Values estimated by a neural network for real and hypothetical materials (not calculations)

Compound, Symmetry, Method, Elastic constant C11 [GPa]
YPd₅P, "P4/mmm, No. 123", ML-r2SCAN, 212